Learned estimates of DFT results:

F<sub>4</sub>InLi in Pbcn by ML-r²SCAN => average electron effective mass 0.59 mₑ
a-Ge–As–Te–Se (22 at.% Ge, 37 at.% As, 22 at.% Te and 19 at.% Se) by ML-r²SCAN+D3 (remark: a learned potential made the glass) => formation energy E<sub>f</sub> 0.04 eV atom⁻¹
Al<sub>2</sub>Ba<sub>2</sub>CuF<sub>18</sub>In in Fm-3m by ML-r²SCAN => predicted energy band gap 1.52 eV
Ir<sub>2</sub>Si/ZnO(000-1) contact by ML-r²SCAN with HSE06 band edges (remark: this method failed a lab check) => Schottky barrier height for electrons 0.11 eV